Formula, Functional, Remark, Interfacial work of separation [J m⁻²]
Pbcn W2C(010) on R-3m Bi2GeTe4(0001), ML-r2SCAN+rVV10, this method failed a lab check, 1.9
"AlInN2(100) (Pmc2_1) [wurtzite (11-20)]/Cu(110) (Fm-3m), lattice match 4", ML-r2SCAN+rVV10, this method failed a lab check, 2.3
KBr(100) (Fm-3m)/CuInO2(01-12) (R-3m), ML-r2SCAN+rVV10, this method failed a lab check, 0.4
ZnCl2(010) (Pna2_1)/LaOF(001) (P4/nmm), ML-r2SCAN+rVV10, this method failed a lab check, 1.1
"BeTe(110) (F-43m)/YPtSb(110) (F-43m), lattice match 2", ML-r2SCAN+rVV10, this method failed a lab check, 0.9
Rb2CaH4(001) (I4/mmm)/CaGeN2(001) (I-42d), ML-r2SCAN+rVV10, this method failed a lab check, 0.9
WO3(001) (P4/nmm)/ZnTe(110) (F-43m), ML-r2SCAN+rVV10, this method failed a lab check, 0.3
"Mo2GaC(10-10) (P6_3/mmc)/Cu(111) (Fm-3m), lattice match 4", ML-r2SCAN+rVV10, this method failed a lab check, 2.5